Output of a DFT surrogate for known or invented materials (not simulated directly)

ML-DFT (r2SCAN) gives MoTlAsS in R-3m a bulk modulus B_0 of 51.4 GPa.

ML-DFT (r2SCAN) predicts that Lu6Mo4Ru2C9 in P-31m has a bulk modulus B_0 of 187 GPa.

ML-DFT (r2SCAN) predicts that Ti6Ge2Si in P-62m has a bulk modulus B_0 of 142 GPa.

ML-DFT (r2SCAN) gives Sr2AmNbO6 in P21/c a bulk modulus B_0 of 140 GPa.